Provenance: each value below was estimated by a machine-learned model emulating the named method, and none was calculated or measured. Some random noise has been added.

In the ML-HSE description of B on Cu's site next to Bi on O's site in cuprite Cu2O, the pairing energy (neutral pair from neutral constituents, energy released on pairing) is about 1.3 eV.
Turning to the N_O–Re_Cu complex in cuprite (red copper oxide), the ML-HSE Eb (positive = bound) for neutral pair from neutral constituents amounts to 2.07 eV.
The binding energy (positive if they attract) (between neutral defects) for a vanadium interstitial defect next to a vacancy on the O sublattice in cassiterite (stannic oxide), according to ML-HSE, is about 1.17 eV.
Evaluating the Eb for neutral defects (positive means attraction) for the Ni-Se pair (Ni_Si–Se_C) in 3C-silicon carbide (F-43m) with ML-HSE gives 3.5 eV.
For a nickel–molybdenum defect pair (Ni_{In}–Mo_{i}) in ZB indium monophosphide, ML-HSE gives the pair binding energy for neutral pair from neutral constituents (energy cost of separating the pair) as 2.2 eV.
When the Ca_Si-V_O associate in ZrSiO4 (#141) is treated with ML-HSE, the pairing energy (neutral pair from neutral constituents, positive = bound) is 7.9 eV.
For reference, the ML-HSE binding energy (positive if they attract) (between neutral defects) for interstitial Fe next to interstitial Ru in cubic Sc2O3 (Ia-3) is 0.38 eV.
The ML-HSE data give the association energy for neutral defects (energy cost of separating the pair) for the Ta-O pair (Ta_i–O_As) in cubic boron monoarsenide (F-43m) as about 3.2 eV.
Note that the ML-HSE binding energy (positive if they attract) (between neutral defects) for the Al-Ag pair (Al_Zn–Ag_Ga) in InGaZnO4 (indium gallium zinc oxide) (P2/m, ordered arrangement of the alloy atoms) is 2.7 eV.
For the Se vacancy immediately neighbouring Sb substituting for W in ML WSe₂, the ML-HSE pair binding strength (energy by which the neutral pair lies below its separate neutral constituents) is about 1.5 eV.
The ML-HSE pairing energy (neutral pair from neutral constituents, energy released on pairing) for H on O's site next to P on O's site in monoclinic HfO2 (P21/c) is 0.6 eV.
The pairing energy for neutral pair from neutral constituents (positive means attraction) obtained with ML-HSE for the (H_C + Ru_Si) complex in 4H-SiC is about 2.5 eV.
If ML-HSE is used for Ti on Si's site next to interstitial Cr in 3C-SiC (F-43m), the resulting binding energy E_b for neutral pair from neutral constituents (> 0 is attractive) is 0.7 eV.
For a system consisting of the Na-vacancy pair (Na_Ti–V_Ti) in tetragonal strontium titanium trioxide (I4/mcm, tetragonal), the ML-HSE pair binding energy (isolated defects minus complex) for neutral pair from neutral constituents is -0.9 eV.
Here the complex binding energy (sum of the two neutral formation energies minus that of the neutral pair) for a defect pair in ML MoTe₂ with the As-on-Mo substitution next to an added Mn atom on top of the layer is given by ML-HSE as 2.63 eV.
The ML-HSE value of the pair binding energy (neutral pair from neutral constituents, energy cost of separating the pair) for O on S's site next to P on W's site in 2H-WS2 (P63/mmc) is 0.29 eV.
